TbY<sub>3</sub>Ni<sub>4</sub>Si<sub>8</sub> in Pmm2, (105)-oriented surface
functional: ML-r²SCAN
γ<sub>surf</sub>: 1.47 J/m^2

RuAu(CO<sub>3</sub>)<sub>2</sub> in C2/c
functional: ML-r²SCAN
optical permittivity ε<sub>opt</sub>: 5.49

N-terminated Ti<sub>3</sub>AlN(001) covered by Pd(001)
functional: ML-r2SCAN+rVV10
remark: this method failed a lab check
W<sub>sep</sub>: 4.28 J/m^2

NaAgMoF₈ in #36
functional: ML-r²SCAN
static dielectric constant κ: 6.53